ML estimates for materials that may not exist (not simulated directly).

[ML-r²SCAN] FrNbB₂O₆ (Pmn2₁, #31): estimated minimum vertical gap between the valence and conduction bands = 3.90 eV
[ML-HSE06] C9H7Br2NO2 (Cc): estimated minimum vertical gap between the valence and conduction bands = 4.20 eV
[ML-r2SCAN+rVV10] K3NbS4 (C2/m): estimated minimum vertical gap between the valence and conduction bands = 2.57 eV
[ML-r2SCAN+U] Cr₂Ta₂O₁₁ (R3̄m, #166): estimated minimum vertical gap between the valence and conduction bands = 2.27 eV